Estimated by a model fitted to DFT

Q: What does estimated r2SCAN+rVV10 give for a tetragonal TaAs(103)/rhombohedral PtTe(0001) junction?
A: The work of separation is 0.67 J/m².

Q: What does estimated r2SCAN+rVV10 give for a cubic HoTe(100)/antiperovskite Ti₃AlC(100) junction?
A: The work of separation is 2.24 J/m².

Task: estimate the estimated r2SCAN+rVV10 result for a rhombohedral RbTmS₂(0001)/β-Mg₂Si(111) junction.
Answer: work of separation 0.22 J/m²

Q: What does estimated r2SCAN+rVV10 give for Fm-3m Au(100) on I4/mmm Pt2Si(112)?
A: The work of separation is 2.6 J/m².

Task: estimate the estimated r2SCAN+rVV10 result for RuAl(110)/rock salt-type BaO(110) (remark: this method failed a lab check: a work of adhesion's change between two substrates).
Answer: work of separation 1.25 J/m²

Task: estimate the estimated r2SCAN+rVV10 result for Fd-3m ZnAl2O4(100) on P4/nmm LaOCl(001).
Answer: work of separation 1.42 J/m²

Task: estimate the estimated r2SCAN+rVV10 result for a hexagonal NbSe₂(0001)/cubic BAs(111)B junction (remark: this method failed a lab check: work of separation).
Answer: work of separation 1.16 J/m²

Task: estimate the estimated r2SCAN+rVV10 result for Fd-3m YRh2(110) on I4/m Zr5Te4(110).
Answer: work of separation 2.2 J/m²

Task: estimate the estimated r2SCAN+rVV10 result for a Pu2C3-type Y₂C₃(100)/tetragonal FePd(001) junction.
Answer: work of separation 3.11 J/m²

Task: estimate the estimated r2SCAN+rVV10 result for a fcc Cu(110)/NaCl-type LiH(100) junction (remark: this method failed a lab check: work of separation).
Answer: work of separation 1.26 J/m²

Task: estimate the estimated r2SCAN+rVV10 result for a chalcopyrite AgAlTe₂(101)/half-Heusler ZrCoBi(110) junction.
Answer: work of separation 1.3 J/m²

Task: estimate the estimated r2SCAN+rVV10 result for Imm2 Cu2SnTe3(010) on I-42d AgAlTe2(110) (remark: this method failed a lab check: work of separation).
Answer: work of separation 0.82 J/m²

Q: What does estimated r2SCAN+rVV10 give for a tetragonal AgInSe₂(110)/trigonal GeO₂(011̄1) junction?
A: The work of separation is 1.19 J/m².

Q: What does estimated r2SCAN+rVV10 give for AgMg(110)/Zr-ended aluminium diboride-type ZrB₂(0001) (remark: this method has passed no lab check, and failed one on pairs that react)?
A: The work of separation is 2.75 J/m².

Q: What does estimated r2SCAN+rVV10 give for Fm-3m ErSb(100) on I-42d CuBSe2(101) (remark: this method failed a lab check: work of separation)?
A: The work of separation is 0.93 J/m².

Task: estimate the estimated r2SCAN+rVV10 result for a cubic YH₂(111)/tetragonal AgTcO₄(101) junction (remark: this method failed a lab check: work of separation).
Answer: work of separation 3.05 J/m²

Q: What does estimated r2SCAN+rVV10 give for a cubic LaMg(100)/α-Ga(111) junction?
A: The work of separation is 2.7 J/m².

Q: What does estimated r2SCAN+rVV10 give for a monoclinic MoO₂(100)/AlB2-type ThNi₂(101̄1) junction?
A: The work of separation is 2.23 J/m².

Task: estimate the estimated r2SCAN+rVV10 result for Fm-3m Pb(100) on P63/mmc NbSe2(0001).
Answer: work of separation 0.71 J/m²

Task: estimate the estimated r2SCAN+rVV10 result for Ir(001)/α-MoB-type MoB(112) (remark: this method has passed no lab check, and failed one on pairs that react).
Answer: work of separation 5.31 J/m²

Task: estimate the estimated r2SCAN+rVV10 result for a cubic Co₂MnGa(110)/hexagonal PdTe(101̄0) junction.
Answer: work of separation 2.26 J/m²

Q: What does estimated r2SCAN+rVV10 give for P42/mnm MgTa2O6(101) on R-3c Ga2O3(10-11)?
A: The work of separation is 1.22 J/m².

Task: estimate the estimated r2SCAN+rVV10 result for a hexagonal Ti₂AlC(0001)/trigonal CaZn₂As₂(0001) junction (remark: this method failed a lab check: work of separation).
Answer: work of separation 2.85 J/m²

Q: What does estimated r2SCAN+rVV10 give for P42/mnm MgH2(101) on F-43m BP(110)?
A: The work of separation is 2.22 J/m².